Formula & Symmetry & System & Method & Remark & Result \\
\hline
orthorhombic KVCl$_3$F$_3$ & No. 31 & (010) facet & ML-r2SCAN+rVV10 & - & surface energy 0.15 J/m² \\
Pnma Sn2S3(001) on C2/m Al2O3(100) & - & - & ML-r2SCAN+rVV10 with HSE06 band edges & - & valence offset (film less substrate) 2.39 eV \\
triclinic ordered Na$_4$Zn$_{0.5}$Hg$_{0.5}$AgF$_{11}$ & No. 2 & - & ML-r2SCAN & - & hole mass 16.7 m_e \\
amorphous Si$_{17.6}$Nb$_{11}$Ti$_{1.6}$Zr$_{1.3}$O$_{68.5}$ & - & - & ML-r2SCAN & a learned potential made the glass & static dielectric constant 8.3 \\
Zn$_{0.0625}$Mg$_{0.9375}$S$_{0.6875}$Se$_{0.3125}$–Ga$_{0.6875}$Al$_{0.3125}$As heterointerface, coherently strained to (001)-oriented GaAs & - & - & ML-HSE06 + spin-orbit coupling & this method failed a lab check & hole barrier from the first layer into the second -2.00 eV \\
CsV2AsO8 & P-3 & - & ML-HSE06 & - & electronic permittivity 3.13 \\
amorphous Hf59Ba36Bi5 oxynitride with 15% N & - & - & ML-r2SCAN with HSE06's shift & a learned potential made the glass; this method failed a lab check & estimated Tauc gap 3.77 eV \\
sodalite-type Mg$_4$P$_6$N$_{12}$S & - & 300 K & ML-r2SCAN & - & isotopically pure lattice thermal conductivity 38 W/(m K) \\
monoclinic LiYAl$_2$Cl$_6$ & No. 14 & - & ML-r2SCAN+rVV10 & - & estimated band gap 2.84 eV \\
tetragonal ordered Zn$_{0.6}$Cd$_{0.4}$O & No. 129 & - & ML-r2SCAN & - & formation energy -1.35 eV per atom \\
tetragonal YZr$_4$Rh$_5$ & No. 123 & - & ML-PBEsol & - & resistivity at 300 K 29.8 μΩ cm \\
orthorhombic Pt$_4$Au$_3$Ga & No. 47 & (111) facet & ML-r2SCAN+rVV10 & - & surface energy 1.65 J/m² \\